Estimated by a model fitted to DFT

* gallium(III) arsenide (GaAs), pair made of Sr replacing Ga and Sn replacing Ga: ML-predicted HSE06 binding energy Eb for EF at midgap (energy released on pairing) 0.27 eV
* monoclinic gallia, pair made of K in an interstitial position and W replacing Ga: surrogate HSE06 binding energy Eb for neutral pair from neutral constituents (energy released on pairing) 0.1 eV
* hexagonal La2O3 (P-3m1), Br on O's site next to Sn on La's site: estimated HSE06 binding energy Eb for Br_{O} (q = +1) + Sn_{La} (q = -1) -> (Br_{O}–Sn_{La}) (q = 0) (energy released on pairing) 0.82 eV
* monoclinic hafnium dioxide, migration of the vanadium interstitial, q=0: ML-r2SCAN migration barrier 2.68 eV
* gallium(III) phosphide (GaP), migration of the Mn interstitial, q=+1: ML-predicted HSE06 migration barrier 0.53 eV
* tetragonal germanium oxide, pair made of a native O interstitial and Sc replacing Ge: surrogate HSE06 (remark: shallow levels aren't counted) (2+/+) thermodynamic transition level above the valence band edge 0.23 eV
* HZO (HfZrO4) (Pc, no. 7), pair made of W replacing Hf and Ge replacing Hf, an ordered alloy: ML-predicted HSE06 binding energy Eb for Ge_{Hf} (q = -2) + W_{Hf} (q = -4) -> (Ge_{Hf}–W_{Hf}) (q = -6) (energy released on pairing) -0.73 eV
* C (Fd-3m), interstitial C next to interstitial Li: ML-predicted HSE06 binding energy Eb for C_{i} (q = -1) + Li_{i} (q = +1) -> (C_{i}–Li_{i}) (q = 0) (energy released on pairing) 4.21 eV
* hexagonal boron nitride, diffusion of the Se_{N}-V_{N} complex, q=+2: estimated r2SCAN migration barrier 5.51 eV
* silicon (Si), pair made of Cr in an interstitial position and a substitutional Ta impurity: ML-estimated HSE06 binding energy Eb for EF at midgap (energy released on pairing) 0.19 eV
* IGZO (InGaZnO4) (P2/m, no. 10), pair made of the O vacancy and Fe replacing In, an ordered alloy: surrogate HSE06 (remark: shallow levels aren't counted) (2+/+) thermodynamic transition level below the conduction band edge 1.46 eV
* aluminum nitride (AlN), pair made of a N-on-Al antisite defect and Hf replacing Al: estimated HSE06 binding energy Eb for EF at midgap (energy released on pairing) 1.15 eV
* anatase titania (I41/amd, no. 141), pair made of P replacing O and K replacing Ti: ML-estimated HSE06 (remark: shallow levels aren't counted) (−/4−) thermodynamic transition level below the conduction band edge 0.51 eV
* 4H-silicon carbide, pair made of Mn in an interstitial position and the C vacancy: ML-predicted HSE06 (remark: shallow levels aren't counted) (3+/2+) thermodynamic transition level above the valence band edge 0.36 eV
* rutile SnO2 (P42/mnm), C on O's site next to interstitial Li: surrogate HSE06 (remark: shallow levels aren't counted) (5+/3+) thermodynamic transition level above the valence band edge 1.1 eV
* 2H-MoS2 (P63/mmc), Ge on Mo's site next to interstitial O: ML-predicted HSE06 (remark: shallow levels aren't counted) (0/−) thermodynamic transition level above the valence band edge 0.36 eV